Estimates for ideal, clean interfaces

{"formula": "orthorhombic SrSnO3(101) deposited on defect chalcopyrite ZnIn2Se4(100)", "xc": "ML-estimated r2SCAN+rVV10", "ideal work of separation (W_sep) [J m-2]": 0.39}
{"formula": "cubic GaP(100) deposited on tetragonal CuBSe2(101)", "xc": "ML-estimated r2SCAN+rVV10", "ideal work of separation (W_sep) [J m-2]": 1.25}
{"formula": "cubic TmMg(100) deposited on cubic RuSi(100)", "xc": "ML-estimated r2SCAN+rVV10", "remark": "this method failed a lab check: work of separation", "ideal work of separation (W_sep) [J m-2]": 3.66}
{"formula": "cubic HfPdSn(110) deposited on β-Ba2TiO4(10-1)", "xc": "ML-estimated r2SCAN+rVV10", "ideal work of separation (W_sep) [J m-2]": 1.88}